Machine-learning estimates, not calculations

Compound  Symmetry  System  Method  Remark  Result
monoclinic HfO2  P21/c  substitutional lutetium on the hafnium sublattice paired with a magnesium atom occupying a hafnium site  ML-HSE06  shallow levels aren't counted  transition level below conduction band (0/-1) 4.75 eV
ZnO  -  vanadium in an interstitial position adjacent to Cu substituting for Zn  ML-estimated HSE06 hybrid DFT  shallow levels aren't counted  (+3/+2) defect level above the top of the valence band 0.8 eV
zinc-blende GaAs  -  first-neighbour pair formed by interstitial Li and the Ti-on-Ga substitution  surrogate HSE06  -  binding energy when E_F lies at the valence band's top -0.29 eV
4H-SiC  P63mc  B on the Si site paired with In on the C site  estimated HSE06  -  binding energy (positive if they attract) (B_Si(-1) + In_C(-1) → B_Si–In_C(-2)) 0.44 eV
zinc blende SiGe  -  vanadium interstitial neighboring the F interstitial, ordered alloy structure  estimated HSE  -  E_bind for Fermi level at the valence band maximum (positive means attraction) 0.32 eV
low quartz (silicon(IV) oxide)  -  Ca substitutional on Si complexed with a vanadium interstitial  ML-estimated HSE  shallow levels aren't counted  (+/0) charge transition level above the VBM 3.18 eV
wurtzite BeO  P63mc  Ga at a site normally held by Be paired with the Na-on-Be substitution at nearest-neighbour distance  ML-predicted HSE06  shallow levels aren't counted  distance of the +1/0 level below the conduction band 8.94 eV
monoclinic Ga2O3  -  Ca_Ga-Be_i complex  surrogate HSE06  -  binding energy of the pair in charge state +2 0.54 eV
Si  -  Cu_Si-V_Si pair with charge -1, diamond-cubic  estimated HSE06  -  diffusion barrier 1.38 eV
monoclinic ZrO2  -  Cr interstitial beside a Ga_Zr substitution  ML-HSE06  shallow levels aren't counted  0/-1 level below the conduction band minimum 1.01 eV
zinc-blende GaP  -  interstitial Cr atom paired with the Cd_Ga substitutional defect at nearest-neighbour distance  estimated HSE06  shallow levels aren't counted  E(+1/0) − E_VBM 0.6 eV
θ-Al2O3  C2/m  extra Cl atom between lattice sites immediately neighbouring substitutional I on the O site  estimated HSE06  -  pair binding energy (I_O(+1) + Cl_i(-1) → I_O–Cl_i(0)) 1.23 eV